Q: What does ML-HSE06 with spin-orbit coupling where it matters, over all directions give for CaSnSb2 (I-42d) (carriers: electrons)?
A: The conduction-band effective mass is 0.32 m0.

Task: estimate the ML-r2SCAN with hybrid band edges result for amorphous Mg0.7B0.3O1.15 on 4H-SiC (remark: a learned potential made the glass; this method failed a lab check).
Answer: ΔE$_{c}$ (Mg$_{0.7}$B$_{0.3}$O$_{1.15}$ minus 4H-SiC) 0.83 eV

Q: What does ML-r²SCAN give for Ca$_{3}$ScAl$_{5}$Ge$_{3}$O$_{18}$ (1$\bar{1}$0) (No. 2)?
A: The valence band maximum below the vacuum level is 6.48 eV.

Q: What does ML-r2SCAN+rVV10 give for MgPdO (100) (No. 216)?
A: The specific surface energy is 1.28 J m⁻².

Task: estimate the ML-r2SCAN with HSE06's shift result for glassy B$_{23.1}$Al$_{23.1}$O$_{22.6}$N$_{31.2}$ (remark: a learned potential made the glass; this method failed a lab check).
Answer: estimated Tauc band gap 4.70 eV

Task: estimate the ML-r²SCAN result for glassy Al$_{42.9}$Ti$_{2.3}$O$_{26.9}$N$_{28}$ (remark: a learned potential made the glass).
Answer: total dielectric constant (electronic + ionic) 10.2

Task: estimate the ML-r²SCAN result for Ba$_{2}$NiP (No. 160).
Answer: modulus of rigidity 7.4 GPa

Q: What does ML-r²SCAN give for YCu$_{3}$Co$_{8}$ (No. 160)?
A: The plasma energy is 4.08 eV.

Task: estimate the ML-r²SCAN result for glassy Ta-Ti-Nb-O (cation ratio Ta:Ti:Nb = 53:38:9) (remark: a learned potential made the glass).
Answer: total dielectric constant (electronic + ionic) 22.9

Q: What does ML-r²SCAN give for CdSbO$_{2}$I (10$\bar{2}$) (No. 11)?
A: The specific surface energy is 0.25 J m⁻².

Task: estimate the ML-r²SCAN result for a dilute Si solute in Ir (P63/mmc).
Answer: solution enthalpy referenced to the pure solute element -0.49 eV

Task: estimate the ML-r2SCAN+rVV10 result for RbRh$_{5}$S$_{8}$ (No. 12) (at 300 K).
Answer: lattice contribution to thermal conductivity in the isotopically pure limit 3.14 W/m·K

Q: What does ML-r²SCAN give for Rb$_{3}$Li$_{22}$Mg$_{4}$Nb$_{3}$O$_{24}$ (No. 10)?
A: The conduction-band effective mass is 3.6 m0.

Task: estimate the ML-HSE result for Ag$_{2}$Sb$_{2}$O$_{5}$H$_{2}$ (No. 15).
Answer: high-frequency dielectric constant ε$_{∞}$ 4.30

Q: What does ML-r2SCAN on a learned potential's paths give for migration of the scandium interstitial in Sc$_{10}$Ge$_{3}$Te$_{3}$ (No. 189) (path: the easiest)?
A: The migration energy ΔE$_{m}$ is 0.66 eV.

Task: estimate the ML-r2SCAN with HSE06 band edges result for a barium interstitial ($\mathrm{Ba_{i}}$) in BaNi$_{2}$O$_{2}$ (No. 141) (in the growth that favours it most) (remark: further charges may be stable).
Answer: defect formation energy with E$_{F}$ halfway between the VBM and CBM 3.33 eV

Q: What does ML-r²SCAN give for Li$_{4}$MgGe$_{2}$S$_{7}$ (No. 9)?
A: The hole effective mass m$_{h}$* is 2.02 m0.

Task: estimate the ML-r2SCAN+rVV10 with HSE06 band edges result for ferroelectric orthorhombic HfO$_{2}$(110) on top of tetragonal AlGaAs$_{2}$(112) [zincblende (110)].
Answer: valence band offset ΔE$_{v}$ (positive if lower in AlGaAs$_{2}$) -3.78 eV

Q: What does ML-r²SCAN give for melt-quenched amorphous iron-niobium-boron (68 at.% Fe, 18 at.% Nb and 14 at.% B) (remark: a learned potential made the glass; the modulus is about 15% above a fully relaxed glass's)?
A: The elastic modulus is 154 GPa.

Q: What does ML-r²SCAN give for La$_{2}$Co$_{4}$Cu$_{5}$Au (No. 47)?
A: The estimated bandgap is 0.00 eV.

Task: estimate the ML-r2SCAN+rVV10 with HSE06 band edges result for Pb(111) on Ta2O5(111) (B-type pentoxide structure).
Answer: E$_{c}$ − E$_{F}$ at the interface 0.88 eV

Q: What does ML-r2SCAN+rVV10 give for a cubic NbN(100)/orthorhombic RuGa$_{2}$(001) junction (remark: this method failed a lab check)?
A: The work of interfacial separation is 2.29 J m⁻².

Task: estimate the ML-r2SCAN+rVV10 result for 1L SnS$_{2}$ in contact with Tl(10$\bar{1}$0).
Answer: rigid work of separation 0.54 J m⁻²

Q: What does ML-r²SCAN give for BaCaZnN$_{2}$ (No. 12) (at 300 K)?
A: The lattice contribution to thermal conductivity in the isotopically pure limit is 3.6 W/m·K.